# Properties predicted by machine learning for real and hypothetical materials

We ran ML-HSE06 hybrid DFT on C9H10Br2N2O3 (P-1) and found that its estimated band gap E_g is 3.80 eV.
When Sc8CoNi3 (C2/m) is calculated with ML-r2SCAN meta-GGA, the compression modulus is 78 GPa.